Rb2NpPuTe4 (rubidium neptunium plutonium telluride) (space group P2/m)
functional: ML-r2SCAN+rVV10
ΔEf: -1.44 eV/atom

C26H32N2NiO2Mn4 (space group P-1)
functional: ML-r2SCAN+rVV10
ΔEf: -0.09 eV/atom

Y2CuPdO6 (yttrium copper palladium oxide) (space group P21/c)
functional: ML-r2SCAN+U
ΔEf: -2.33 eV/atom

UHf3CsN3O5 (space group P1)
functional: ML-r²SCAN
ΔEf: -2.73 eV/atom

HfMg4Mn2Sn3Rh3 (space group Amm2)
functional: ML-r²SCAN
ΔEf: -0.44 eV/atom

SrBi7Nb6O24 (strontium bismuth niobium oxide) (space group P1)
functional: ML-r²SCAN
ΔEf: -2.25 eV/atom

AuAl5O9 (gold aluminum oxide) (space group P-3)
functional: ML-r²SCAN
ΔEf: -2.72 eV/atom

TeO3 (space group Pm)
functional: ML-r²SCAN
ΔEf: -0.85 eV/atom